Rough figures, taken from calculations and perturbed at random

Crystal & Symmetry & Case & Method & Remark & Result \\
\hline
zinc-blende ZnTe & - & mobile interstitial O [0] & approximate HSE06 & - & activation energy for migration (in all three dimensions) 1.29 eV \\
rutile GeO2 & - & Ga on Ge moving with a neighbouring V_Ge in charge state -5 & approximate r2SCAN & The guest and the vacancy have formal charges of one sign, so they may repel, and be kept together only by the definition & kinetic barrier to long-range diffusion (along [1 -1 0]) 2.89 eV \\
HfSiO4 & I41/amd & Be_int^+2, zircon-type & approximate r2SCAN & - & migration barrier (along [0 0 1]) 1 eV \\
θ-Al2O3 & - & interstitial Mo with charge +2, unpaired electrons: 2 & approximate r2SCAN & - & migration enthalpy (along [0 1 0]) 1.28 eV \\
InGaAs2 & - & Cr interstitial, q = +1, ordered zinc-blende, unpaired electrons: 5 & approximate r2SCAN & - & migration energy (within the (0 0 1) plane) 0.3 eV \\
Ge & Fd-3m & Ti migration by the interstitial mechanism, diamond-cubic, charge +1, unpaired electrons: 3 & approximate r2SCAN & - & migration barrier (in all three dimensions) 1.2 eV \\
MoS2 & P63/mmc & fluorine migration by the interstitial mechanism, bulk 2H, charge -1 & approximate r2SCAN & r2SCAN's barrier changed by -0.11 eV from the smaller supercell to the larger, so it may not be converged in the cell's size & activation energy for migration (within the (0 0 1) plane) 1.09 eV \\
HfO2 & Pca21 & Cr migration by the interstitial mechanism, polar orthorhombic, charge 0, unpaired electrons: 2 & approximate r2SCAN & If the spin changes on the way, to 4 unpaired electrons, the barrier in r2SCAN could be as low as 1.75 eV; If the spin changes on the way, to 4 unpaired electrons, the barrier in HSE06 could be as low as 1.60 eV & long-range migration barrier (along [0 0 1]) 2.19 eV \\
Sc2O3 & Ia-3 & interstitial Ti atom [+2], bixbyite, unpaired electrons: 2 & approximate r2SCAN & - & diffusion barrier (in all three dimensions) 2.26 eV \\
CdTe & F-43m & Sb_int(+3), zinc-blende & approximate r2SCAN & - & hopping barrier for long-range diffusion (in all three dimensions) 0.66 eV \\
GaAs & - & Te_As + V_As complex carrying total charge -2, zinc-blende & approximate r2SCAN & - & migration barrier (in all three dimensions) 3.03 eV \\
WS2 & P63/mmc & interstitial Fe diffusion, bulk 2H, charge 0, unpaired electrons: 2 & approximate r2SCAN & - & migration barrier (within the (0 0 1) plane) 1.04 eV \\
rutile tin(IV) oxide & - & vanadium hopping between interstitial positions, net charge +4, unpaired electrons: 1 & approximate r²SCAN & - & migration energy (Em) parallel to [0 0 1] 0.18 eV \\
AlAs & F-43m & interstitial Mo diffusion, zinc-blende, charge 0 & approximate r2SCAN & At the highest saddle the closed shell isn't the lowest electronic state; If the spin changes on the way, to 4 unpaired electrons, the barrier in r2SCAN could be as low as 2.25 eV; If the spin changes on the way, to 4 unpaired electrons, the barrier in HSE06 could be as low as 2.22 eV; If the spin changes on the way, to 2 unpaired electrons, the barrier in r2SCAN in the smaller cell could be as low as 2.72 eV & diffusion barrier (in all three dimensions) 3.56 eV \\
bulk hexagonal BN & - & F_N with a neighbouring V_N carrying total charge +3 & approximate r2SCAN & r2SCAN's barrier changed by -0.39 eV from the smaller supercell to the larger, so it may not be converged in the cell's size; The guest and the vacancy have formal charges of one sign, so they may repel, and be kept together only by the definition; At the highest saddle the closed shell isn't the lowest electronic state & hopping barrier for long-range diffusion (in all three dimensions) 4.42 eV \\
ZnS & F-43m & Br migration by the interstitial mechanism, zinc-blende, charge -1 & approximate r2SCAN & - & long-range migration barrier (in all three dimensions) 0.43 eV \\
GaSb & F-43m & Hf on Ga moving with a neighbouring V_Ga [-2], zinc-blende & approximate r2SCAN & At the lowest form or the saddle a carrier is only weakly bound, and spreads over much of the supercell & activation energy for migration (in all three dimensions) 1.63 eV \\